Formula	Space group	Method	Work function [eV]
(1 0 1) Ca3N2Ta surface	Cmcm, No. 63	ML-DFT-r2SCAN	2.84